Compound  Symmetry  Method  Heat of formation with spin-orbit effects included [eV atom⁻¹]
Sn2Tl4Ge4TeSe7  C2/m  ML-r²SCAN  -0.29
InTlLi2Se4  I-4  ML-r2SCAN+rVV10  -0.85
Sn2GeAs4  P-42m  ML-r2SCAN+rVV10  -0.01
SnCr14Y  Amm2  ML-r²SCAN  0.13